# A fitted model's guesses for materials that may not exist (not calculations)

ML-DFT-r2SCAN predicts that PaFe₂Al [#225] has an absorption cross section per unit volume of a small sphere in water from 700 to 1350 nm of 4.81 μm²/μm³.
ML-DFT-r2SCAN gives Cu5PdZn2 [Pbam] an absorption cross section per unit volume of a small sphere in water from 700 to 1350 nm of 2.30 μm²/μm³.
ML-DFT-r2SCAN gives Ti₃Zr₂Nb₇ [#71] an absorption cross section per unit volume of a small sphere in water from 700 to 1350 nm of 3.72 μm²/μm³.
ML-r2SCAN+rVV10 gives Hf₂CuAs₂P₂ [#115] an absorption cross section per unit volume of a small sphere in water from 700 to 1350 nm of 4.90 μm²/μm³.